Surrogate-model predictions

The nearest-neighbour pair of the N interstitial and an extra Cl atom between lattice sites in monoclinic Ga2O3 was studied in ML-predicted HSE06, where its complex binding energy for total charge 0 equals 1.21 eV. Within surrogate HSE06, a single N interstitial directly beside Si occupying one Zr site in monoclinic ZrO2 is found to have a binding energy (positive if they attract) (Si_Zr(0) + N_i(-2) → Si_Zr–N_i(-2)) of 1.1 eV. Within ML-HSE06, a complex of Cl at a Ge site and substitutional Si on the Ge sublattice in germanium is found to have an energy gain upon Cl_Ge(-1) + Si_Ge(0) → Cl_Ge–Si_Ge(-1) of 0.26 eV. Within surrogate HSE06, the As_O-Ba_Al complex in theta-Al2O3 (remark: shallow levels aren't counted) is found to have a transition level above valence band (+4/+3) of 0.58 eV. In on Ga's site next to a vacancy of Ga in wurtzite GaN [P63mc] was studied in estimated HSE06, where its complex binding energy, In_Ga(0) + v_Ga(-1) → In_Ga–v_Ga(-1) equals 0.14 eV. Within ML-HSE06, barium in place of one hafnium atom paired with the hafnium vacancy in monoclinic HfO2 (remark: shallow levels aren't counted) is found to have a transition level below conduction band (-2/-4) of 3.29 eV. Within ML-predicted HSE06, an extra, interstitial nitrogen atom next to a Si_i interstitial in zinc-blende SiGe [F-43m] (an ordered alloy) is found to have a binding energy for E_F pinned at the conduction band's bottom of 1.52 eV. Within surrogate HSE06, Br on Te's site next to Br on Te's site in sphalerite-type CdTe (remark: shallow levels aren't counted) is found to have a ε(+2/0) − E_V of 1.46 eV. The As-on-Zr substitution adjacent to the Sr_Hf substitutional defect in HfZrO4 [Pc] (an ordered alloy) was studied in estimated HSE06 (remark: shallow levels aren't counted), where its position of the +1/-1 level above the VBM equals 1.2 eV. Within estimated HSE06, one Cr atom in an interstitial position in the first coordination shell of a vacancy left by a missing O atom in α-quartz SiO2 is found to have a binding energy of the complex formed via v_O(+2) + Cr_i(+2) → v_O–Cr_i(+4) of -2.39 eV. Within ML-r2SCAN, Al_Zn bound to a nearest-neighbour Zn vacancy, q = -1 in ZnS [F-43m] (zinc-blende) is found to have a rate-limiting migration barrier of 1.63 eV. Within estimated HSE06, a nearest-neighbor pair of manganese at a gallium site and a lithium atom occupying an indium site in CuAu-I ordered InGaAs2 [P-4m2] (an ordered alloy) (remark: shallow levels aren't counted) is found to have a transition level above valence band (0/-1) of 0.12 eV. The Sn_Mo-H_i pair in 2H-MoS2 [P63/mmc] was studied in ML-estimated HSE06 (remark: shallow levels aren't counted), where its energy of the 0/-1 transition below the conduction band bottom equals 1.38 eV. Within surrogate HSE06, a single Si vacancy directly beside the Ge-on-Si substitution in 3C-SiC is found to have a binding energy, neutral complex from neutral partners of -0.03 eV. The K_i defect and the O_i defect side by side in c-BN was studied in ML-HSE06 (remark: shallow levels aren't counted), where its transition level above valence band (+1/-1) equals 3.5 eV. Within ML-HSE06, Co at an interstitial site next to a vacancy left by a missing Si atom in diamond cubic Si [Fd-3m] is found to have a binding energy (positive if they attract) (between neutral defects) of 2.11 eV. A nearest-neighbor pair of the Y vacancy and a Lu atom occupying an Y site in cubic Y2O3 [Ia-3] was studied in ML-HSE06 (remark: shallow levels aren't counted), where its 0/-3 level relative to the VBM equals 1.84 eV. Within estimated r2SCAN, vacancy-mediated N_O (V_O partner) in the 0 charge state in hafnon, HfSiO4 is found to have a diffusion barrier of 3.21 eV. A complex of a Re_Sn substitution and a V_O vacancy in rutile SnO2 [P42/mnm] was studied in ML-predicted HSE06, where its E_B (neutral) equals 0.4 eV. Interstitial Cr paired with a Cr atom at an interstitial site in wurtzite ZnO was studied in ML-HSE06, where its pair binding energy at total charge +3 equals -0.33 eV. Within estimated HSE06, a V_N vacancy next to an extra, interstitial Na atom in wurtzite AlN (remark: shallow levels aren't counted) is found to have a location of ε(+2/+1) above the valence band edge of 3.21 eV. The S_P-K_i pair in zinc-blende GaP was studied in estimated HSE06, where its binding energy (positive if they attract) (Fermi level at the conduction band's bottom) equals -0.05 eV. Within ML-estimated HSE06, substitutional S on the O sublattice paired with a H atom at an interstitial site in bixbyite In2O3 [Ia-3] is found to have a charge-conserving binding energy for S_O(+2) + H_i(+1) → S_O–H_i(+3) of -0.45 eV. Within ML-estimated HSE06, one Cl atom in place of a host Se atom with one Co atom in an interstitial position as its nearest neighbour in 2H-WSe2 is found to have a binding energy of the complex formed via Cl_Se(0) + Co_i(+1) → Cl_Se–Co_i(+1) of 0.09 eV.